Rough figures, taken from calculations and perturbed at random

low quartz (SiO2), Hf–B complex (Hf_Si–B_Si)
functional: approximate hybrid DFT (HSE06)
remark: the host may rearrange around B_Si–Hf_Si(+1)
E_b (positive if bound) for (B_Si–Hf_Si)• from B_Si• + Hf_Si×: 0.52 eV

beta-Si3N4, vacancy–Hf complex (v_N–Hf_Si)
functional: approximate hybrid DFT (HSE06)
E_b (positive if bound) for (Hf_Si–v_N)′ from Hf_Si× + v_N′: 2.08 eV

HfO2 (space group Pca21, no. 29), C–C complex (C_O–C_O)
functional: approximate hybrid DFT (HSE06)
remark: a level of C_O–C_O may be missing
E_b (positive if bound) for (C_O–C_O)′ from C_O′ + C_O×: 3.98 eV

wurtzite GaN (space group P63mc), C on N's site next to O on N's site
functional: approximate hybrid DFT (HSE06)
E_b (positive if bound) for (C_N–O_N)× from C_N′ + O_N•: 1.04 eV

cubic In2O3, O–Hf complex (O_i–Hf_In)
functional: approximate hybrid DFT (HSE06)
E_b (positive if bound) for neutral pair from neutral constituents: 1.12 eV

diamond cubic Si (space group Fd-3m, no. 227), Si–Te complex (Si_i–Te_Si)
functional: approximate hybrid DFT (HSE06)
remark: the host may rearrange around Te_Si–Si_i(0)
E_b (positive if bound) for neutral pair from neutral constituents: 2.11 eV

corundum (Al2O3), Hf–C complex (Hf_Al–C_Al)
functional: approximate hybrid DFT (HSE06)
remark: C_Al–Hf_Al(-4) can rearrange into a lower defect; C_Al–Hf_Al(-4) has rearranged away from the named sites; the host may rearrange around C_Al–Hf_Al(-4); C_Al–Hf_Al(-4) may not be converged; the host may rearrange around C_Al(-3)
E_b (positive if bound) for (C_Al–Hf_Al)′′′′ from C_Al′′′ + Hf_Al′: 4.57 eV

zincblende GaP (space group F-43m, no. 216), Zn–N complex (Zn_Ga–N_P)
functional: approximate hybrid DFT (HSE06)
E_b (positive if bound) for neutral pair from neutral constituents: 0.41 eV

CaF2 (space group Fm-3m, no. 225), O–La complex (O_F–La_Ca)
functional: approximate hybrid DFT (HSE06)
remark: the host may rearrange around La_Ca–O_F(-2); the host may rearrange around La_Ca(-1)
E_b (positive if bound) for (La_Ca–O_F)′′ from La_Ca′ + O_F′: -0.37 eV

C-type Sc2O3, Si–Si complex (Si_Sc–Si_Sc)
functional: approximate hybrid DFT (HSE06)
remark: some electrons of Si_Sc–Si_Sc(-4) may be the host's own
E_b (positive if bound) for (Si_Sc–Si_Sc)′′′′ from Si_Sc′ + Si_Sc′ + 2 e⁻: 1.6 eV

4H-SiC (space group P63mc, no. 186), pair made of a vanadium dopant on a Si site and a Cl dopant on a C site
functional: approximate hybrid DFT (HSE06)
E_b (positive if bound) for (Cl_C–vanadium_Si)× from Cl_C• + vanadium_Si′: 1.85 eV

wurtzite ZnO (space group P63mc), Mg on Zn's site next to a vacancy of Zn
functional: approximate hybrid DFT (HSE06)
E_b (positive if bound) for (Mg_Zn–v_Zn)× from Mg_Zn× + v_Zn×: 0.17 eV

zinc-blende GaAs (space group F-43m), B on Ga's site next to Si on Ga's site
functional: approximate hybrid DFT (HSE06)
E_b (positive if bound) for neutral pair from neutral constituents: -0.19 eV

HfZrO4 (space group Pc, no. 7), vacancy–Si complex (v_O–Si_Hf), ordered alloy
functional: approximate hybrid DFT (HSE06)
remark: some electrons of Si_Hf(-2) may be the host's own
E_b (positive if bound) for (Si_Hf–v_O)′′ from Si_Hf′′ + v_O×: 1.16 eV

diamond-cubic Ge, P–Ga complex (P_Ge–Ga_Ge)
functional: approximate hybrid DFT (HSE06)
E_b (positive if bound) for Fermi energy at the valence band edge: 0.54 eV

hexagonal La2O3, N–N complex (N_O–N_O)
functional: approximate hybrid DFT (HSE06)
remark: the host may rearrange around N_O–N_O(+8); N_O–N_O(+8) may not be converged; N_O(+4) may not be converged; a level of N_O–N_O may be missing
E_b (positive if bound) for (N_O–N_O)•••••••• from N_O•••• + N_O••••: -0.41 eV

zinc-blende GaSb (space group F-43m), Zn on Ga's site next to interstitial H
functional: approximate hybrid DFT (HSE06)
remark: the host may rearrange around H_i(-1)
E_b (positive if bound) for Fermi energy at the conduction band edge: -0.16 eV

m-ZrO2, Sc–Ge complex (Sc_Zr–Ge_Zr)
functional: approximate hybrid DFT (HSE06)
E_b (positive if bound) for (Ge_Zr–Sc_Zr)′′′ from Ge_Zr′′ + Sc_Zr′: -0.35 eV